Zn16Au3Y4 (P2/m) by ML-r²SCAN → plasma frequency along the direction where it is lowest 3.01 eV
La2Hf2Ga (C2/m) by ML-r²SCAN → plasma frequency along the direction where it is lowest 1.93 eV
Ir4Ga2Zn18Zr7Mg (Immm) by ML-r²SCAN → plasma frequency along the direction where it is lowest 1.91 eV
La2IrSi2 (C2/m) by ML-r²SCAN → plasma frequency along the direction where it is lowest 1.93 eV
Al3FeMg3Si2 (P-62m) by ML-r²SCAN → plasma frequency along the direction where it is lowest 2.89 eV
SnMoPr (Pnma) by ML-r²SCAN → plasma frequency along the direction where it is lowest 1.89 eV
RhAu4Al5 (P4/mmm) by ML-r²SCAN → plasma frequency along the direction where it is lowest 6.01 eV
Ba4Ni18Sb6Ir5 (Cmcm) by ML-r2SCAN+rVV10 → plasma frequency along the direction where it is lowest 1.15 eV
Sr2As3PtGe4 (P-4m2) by ML-r²SCAN → plasma frequency along the direction where it is lowest 1.52 eV
AlSrGe (P-6m2) by ML-r²SCAN → plasma frequency along the direction where it is lowest 3.08 eV
Sr2AgSi (P21/m) by ML-r²SCAN → plasma frequency along the direction where it is lowest 1.46 eV
Hg7RhAs16 (P1) by ML-r²SCAN → plasma frequency along the direction where it is lowest 1.20 eV